crystal, space group, system, functional, remark, result
TiGaAsO6, P42nm, -, ML-r²SCAN, -, electron band mass 1.07 m₀
amorphous lanthanum tantalum oxide (Ta/(La+Ta) = 0.16), -, -, ML-r²SCAN+rVV10, a learned potential made the glass, Young's modulus 82 GPa
Tl(0001) on BeO(10−10) (wurtzite structure), -, -, ML-r²SCAN+rVV10 with HSE06 band edges, -, barrier height ΦBn 4.68 eV
TaS2/BiOCl monolayer junction, -, -, ML-r²SCAN+rVV10 with HSE06 band edges, this method failed a lab check, barrier height ΦBn 1.42 eV
amorphous La55Zr28Si17 oxynitride with 50% N, -, -, ML-r²SCAN, a learned potential made the glass, static dielectric constant 25.5
GaNdGe2O7, P21/c, -, ML-r²SCAN, 4f levels left out, predicted Eg 3.86 eV
Pt5Sr8, R-3m, "neutral point defect V(Sr), Sr-rich conditions", ML-r²SCAN, -, defect formation energy 1.73 eV
"InxAl1−xP (x = 0.8125)/InxAl1−xAs (x = 0.6875) interface, pseudomorphic on InP(001)", -, -, ML-HSE06+SOC, this method failed a lab check, conduction band lineup (In0.6875Al0.3125As measured from In0.8125Al0.1875P) -0.29 eV
"Al0.6875Ga0.3125As0.6875P0.3125/Al0.25Ga0.75As0.625Sb0.375 interface, pseudomorphic on GaAs(001)", -, -, ML-HSE06+SOC, this method failed a lab check, conduction band lineup (Al0.25Ga0.75As0.625Sb0.375 measured from Al0.6875Ga0.3125As0.6875P0.3125) 0.20 eV
NbZrNa6O7, C2, -, ML-r²SCAN, -, mh* 10.5 m₀
amorphous Ga26Te37Se25S12, -, -, ML-r²SCAN+rVV10, a learned potential made the glass, density 4.91 g/cm^3
Mg14CuBS16, I-42m, "point defect Ca(Cu), optimal growth conditions for forming the defect", ML-r²SCAN+rVV10 with HSE06 band edges, further charges may be stable, defect formation energy E^f for a mid-gap Fermi level 1.25 eV